Estimated by a model fitted to DFT

An extra N atom between lattice sites with the Si-on-Zr substitution as its nearest neighbour in HfZrO4 (Pc) (an ordered alloy) was studied in ML-HSE06 (remark: shallow levels aren't counted), where its ε(+5/+3) measured down from the conduction band edge equals 4.54 eV.
The first-neighbour pair formed by interstitial Hf and a single Fe interstitial in m-HfO2 was studied in ML-HSE06 (remark: shallow levels aren't counted), where its transition level below conduction band (+1/0) equals 1.06 eV.
Within surrogate HSE06, P in place of one O atom paired with an extra, interstitial Ga atom in beta-Ga2O3 (remark: shallow levels aren't counted) is found to have a charge transition level (+6/+4) below the conduction band minimum of 3.04 eV.